# Approximate values from a learned model (not simulated directly)

Compound, Theory, Result
Fd-3m La2Zr2O7(110) on Pm-3m SrZrO3(110), ML-r2SCAN+rVV10 with HSE06 band edges, hole barrier from La2Zr2O7 into SrZrO3 -0.02 eV
F-43m LuNiSb(110) on P42/mnm MgF2(110), ML-r2SCAN+rVV10 with HSE06 band edges, hole barrier from LuNiSb into MgF2 7.04 eV
orthorhombic Sb2Se3(100)/hexagonal CdSe(0001)A heterojunction, ML-r2SCAN+rVV10 with HSE06 band edges, hole barrier from Sb2Se3 into CdSe -0.05 eV
hexagonal LiO(11-20)/tetragonal CuInSe2(110) heterojunction, ML-r2SCAN+rVV10 with HSE06 band edges, hole barrier from LiO into CuInSe2 -1.73 eV
trigonal Si3N4(10-10)/trigonal GaPO4(10-10) heterojunction, ML-r2SCAN+rVV10 with HSE06 band edges, hole barrier from Si3N4 into GaPO4 3.31 eV
hexagonal LiNbO2(0001)/tetragonal Ba2ZnN2(101) heterojunction, ML-r2SCAN+rVV10 with HSE06 band edges, hole barrier from LiNbO2 into Ba2ZnN2 0.45 eV
"cubic AlP(100)/rhombohedral AlF3(01-12) heterojunction, lattice match 2", ML-r2SCAN+rVV10 with HSE06 band edges, hole barrier from AlP into AlF3 6.08 eV
rhombohedral AlF3(10-14)/cubic MgO(100) heterojunction, ML-r2SCAN+rVV10 with HSE06 band edges, hole barrier from AlF3 into MgO -5.13 eV